# Approximate values from a learned model for possibly hypothetical materials (not simulated directly)

Formula	Theory	Remark	Change in threshold voltage [V]
stack with a mixed oxide of indium (50%) and lutetium (50%) between amorphous SiO$_{2}$ and amorphous HfO$_{2}$	ML-r2SCAN	a learned potential made the glass; this method failed a lab check; the HfO2 is largely crystalline	-0.171
stack with a mixed oxide of lutetium (75%) and praseodymium (25%) between amorphous SiO$_{2}$ and amorphous HfO$_{2}$	ML-r2SCAN	a learned potential made the glass; this method failed a lab check; the HfO2 is largely crystalline	-0.337
amorphous SiO2/HfO2 with an oxide layer of 50% Dy and 50% Ce	ML-r2SCAN	a learned potential made the glass; this method failed a lab check; the HfO2 is largely crystalline	-0.445
stack with a mixed oxide of dysprosium (50%) and thulium (50%) between amorphous SiO$_{2}$ and amorphous HfO$_{2}$	ML-r2SCAN	a learned potential made the glass; this method failed a lab check; the HfO2 is largely crystalline	-0.316
stack with a mixed oxide of calcium (75%) and lutetium (25%) between amorphous SiO$_{2}$ and amorphous HfO$_{2}$	ML-r2SCAN	a learned potential made the glass; this method failed a lab check; the HfO2 is largely crystalline	-0.737
stack with a mixed oxide of cesium (75%) and calcium (25%) between amorphous SiO$_{2}$ and amorphous HfO$_{2}$	ML-r2SCAN	a learned potential made the glass; this method failed a lab check; the HfO2 is largely crystalline	-1.981
stack with a mixed oxide of samarium (50%) and yttrium (50%) between amorphous SiO$_{2}$ and amorphous HfO$_{2}$	ML-r2SCAN	a learned potential made the glass; this method failed a lab check; the HfO2 is largely crystalline	-0.453
stack with a mixed oxide of cerium (50%) and niobium (50%) between amorphous SiO$_{2}$ and amorphous HfO$_{2}$	ML-r2SCAN	a learned potential made the glass; this method failed a lab check; the HfO2 is largely crystalline	-0.437